{"formula": "Cu2 Ga2 O5", "sg": "No. 33", "xc": "ML-r2SCAN meta-GGA", "bulk modulus K [GPa]": 159}
{"formula": "Ca1 Hg1 O6 Se1", "sg": "No. 163", "xc": "ML-r2SCAN meta-GGA", "bulk modulus K [GPa]": 108}